Machine-learning estimates, not calculations

- wurtzite AlN, Na_Al-Sn_Al complex: ML-estimated HSE06 charge-conserving binding energy for Na_Al(-2) + Sn_Al(+1) → Na_Al–Sn_Al(-1) 1.1 eV
- ZnS (F-43m), migration of interstitial selenium, zinc-blende, charge +1: ML-estimated HSE06 activation energy for migration 0.87 eV